According to ML-r²SCAN, a dilute Nb solute in Ti [P63/mmc] has a heat of solution with respect to the pure elemental solute of 0.39 eV. According to ML-DD-RSH-CAM, substitutional Cu on the Cd site (Cu_{Cd}) in As1 Cd1 Ga1 S1 [#160] (remark: further charges may be stable) has an acceptor ionization energy (0/−1) of 0.57 eV. At the ML-HSE06 level, Zr2Mn2Sb6Pd23 [P-4m2] shows a predicted electronic band gap of 0.00 eV. According to ML-HSE06 + SOC, the ZnSe/GaAs₁₋ₓSbₓ (x = 0.5) heterojunction grown on ZnSe(001) (remark: this method failed a lab check) has a VBO (ZnSe − GaAs₀.₅Sb₀.₅) of -1.56 eV. At the ML-GW (G0W0 from r2SCAN) level, CaSnN2 [Cmmm] shows a predicted electronic band gap of 2.05 eV. According to ML-r2SCAN+rVV10 with HSE06 band edges, substitutional Ag on the Zn site (Ag_{Zn}) in Be1 Te4 Zn3 [#121] (remark: further charges may be stable) has an acceptor ionization energy (0/−1) of 0.16 eV. According to ML-r²SCAN, the (202̄1) surface plane of In1 N1 Sc2 [#194] has a surface energy of 1.33 J m-2. At the ML-r2SCAN+rVV10 with HSE06 band edges level, 1L GaTe on an AuIn₂(111) electrode (remark: this method failed a lab check) shows an n-type barrier height of 0.59 eV. At the ML-r²SCAN level, a neutral vacant Ge site (Va_{Ge}) in Ge1 O4 Th3 [#123] (Ge-rich growth conditions) shows an E_form of 2.40 eV. According to ML-r2SCAN+rVV10, the Sn(100)/rutile-structured GeO₂(110) interface (remark: this method failed a lab check) has an interfacial cleavage energy of 0.95 J m-2. At the ML-r²SCAN level, Bi1 Fr1 O8 S2 [#147] shows a conduction-band effective mass of 1.34 m_0. According to ML-r²SCAN, MgMoO4 [I41/amd] has a static k value of 9.4. According to an ML model of the study of a defect (r2SCAN, against HSE06's band edges), Li on Sr's site in Sr3PbO [P63/mmc] (remark: further charges may be stable) has an energy of formation of the defect with the Fermi energy at the gap centre, in the growth limit that favours it of 0.31 eV. At the ML-r2SCAN+rVV10 level, a-GeSiTe (atomic ratio Ge:Si:Te = 39:37:24) (remark: a learned potential made the glass) shows a formation energy per atom (E_form) of 0.15 eV per atom. At the ML-r2SCAN+rVV10 level, a-SiN₀.₁₉ (mass density 2.255 g cm⁻³) (remark: a learned potential made the glass) shows a formation energy per atom (E_form) of -0.01 eV per atom. According to ML-r2SCAN+rVV10, a-Al–P–Nb–O–N (16.8 at.% Al, 16 at.% P, 2.9 at.% Nb, 48.3 at.% O and 16.1 at.% N) (remark: a learned potential made the glass) has a mass density of 3.12 g cm⁻³. At the ML-r²SCAN level, the (101) surface plane of Ba5 O2 Sb2 [#62] shows a surface energy of 0.50 J m-2. At the ML-r2SCAN+rVV10 with HSE06 band edges level, WSe₂(0001) on a Ba₂ZnAs₂(010) substrate shows a VBO (WSe₂ − Ba₂ZnAs₂) of -0.95 eV. At the ML-r²SCAN level, the (100) surface plane of Mg1 Ni1 O2 [#123] shows a VBM depth below vacuum of 4.87 eV. According to ML-r²SCAN, Al1 Ba2 N3 Ni1 [#12] has an average LTC at room temperature excluding isotope scattering, from r2SCAN Boltzmann transport calculations of 3.8 W/m·K. At the ML-r²SCAN level, the a-SiO₂/a-HfO₂ interface with U–Ra oxide interlayer (cation ratio 75:25) (remark: a learned potential made the glass; this method failed a lab check; the HfO2 is largely crystalline) shows a Vth change of -0.421 V. At the ML-r2SCAN with HSE06 band edges level, interstitial H in InAlO3 [P21] (remark: further charges may be stable) shows an E(+1/0) - E_VBM of 3.92 eV. At the ML-r²SCAN level, Gd1 O5 W1 [#85] shows a shear modulus μ of 33.9 GPa. According to ML-r²SCAN, WGe₂/AlGaN₂(0001̄) has an interfacial energy γ of 2.13 J m-2.